Learned estimates of DFT results for materials that may not exist (not simulated directly):

hexagonal Zr5GeSe12N16 in P-6m2, hexagonal by ML-r2SCAN => bulk resistivity at room temperature 57 uOhm cm
Cmc21 Sr2Nb2O7(010) on F-43m SiC(110) by ML-r2SCAN+rVV10 with HSE06 band edges => valence band lineup (film measured from the substrate) -2.70 eV